Compound; Space group; Functional; Predicted band gap E_g [eV]
C6H22BiCl6N3O; P-1; ML-HSE; 4.91
Ag2SiTe2Se; Cmc21; ML-HSE06+D3; 1.24
Sr2Bi2O5; C2/m; ML-HSE; 3.00
Sr3Ti2O8; R-3m; ML-GW (G₀W₀@r²SCAN); 6.03
Ba15Ti6Te4W2O45; P-1; ML-HSE; 3.95
ScAlTe3; Cmc21; ML-HSE; 1.36
boron monohydride; P-3m1; ML-GW (G₀W₀@r²SCAN); 7.27
LaTiTe3; R-3; ML-HSE; 1.24
Mn2WS4; I-42m; ML-HSE06+D3; 1.29
sodium scandium diphosphate; C2; ML-HSE; 7.02
Cu2MnAsO4; P-3m1; ML-HSE; 0.19
LiZr2S3; P321; ML-HSE; 0.00
RbLiZnTe2; I-4m2; ML-HSE; 2.41
RbAg15Mg8Ge8Se32; P2; ML-HSEsol; 1.41
MgAl2SiAs4; Pmn21; ML-HSE; 2.13
Mg2Bi2Te5; P63/mmc; ML-G0W0 with spin-orbit coupling; 0.83
K2ZnMoO2(PO4)2; P1; ML-HSE; 4.05
Ba8Bi15PSe48; I4/mmm; ML-HSE; 1.09
LiLa2RuO6; P21/c; ML-HSE; 2.58
Rb2In2Te2SeS; C2221; ML-HSE; 2.35
jokokuite (MnSO4·5H2O); -; ML-HSE; 5.30
ZnAl2SnAs4; I-4; ML-HSE; 1.59
Mg2InGaTe2Se3; P-1; ML-HSE; 2.10
C3H5N7O7; Pc; ML-GW (G₀W₀@r²SCAN); 5.38